| formula | symmetry | theory | N(E_F) [per eV per atom] |
|---|---|---|---|
| CoV7 | Im-3m | ML-DFT (r2SCAN) | 1.07 |
| CaAg2In6 | P4/mmm | ML-DFT (r2SCAN) | 0.397 |
| LaHf2AgB9Ru3 | P21/m | ML-DFT (r2SCAN) | 0.239 |
| Al2Co3Ge | P4/mmm | ML-DFT (r2SCAN) | 0.301 |
| Au2La3Mg3Ni | P-62m | ML-DFT (r2SCAN) | 0.86 |
| Ge3LiY2 | Fddd | ML-DFT (r2SCAN) | 0.244 |
| Ag6Al6Au10Ga9Rh4 | I4/mmm | ML-DFT (r2SCAN) | 0.269 |
| RuS2Zn6 | P-62m | ML-DFT (r2SCAN) | 0.241 |
| La5IrGa2 | I4/mcm | ML-DFT (r2SCAN) | 0.93 |
| Mn6Al2NiGe3Rh12 | P4/mmm | ML-DFT (r2SCAN) | 0.268 |
| Ag6Al5Ga10Pd10Sr4 | Pmmm | ML-DFT (r2SCAN) | 0.336 |
| CoGe8IrRuTi4 | Cm | ML-DFT (r2SCAN) | 0.496 |
| Ca6LiBi2 | P21/c | ML-DFT (r2SCAN) | 0.319 |
| B2CuPd8 | C2/m | ML-DFT (r2SCAN) | 0.365 |
| Al12Ga6Hf15Ta3V4 | P4mm | ML-DFT (r2SCAN) | 0.427 |
| MnNbRhZr | P4mm | ML-DFT (r2SCAN) | 0.669 |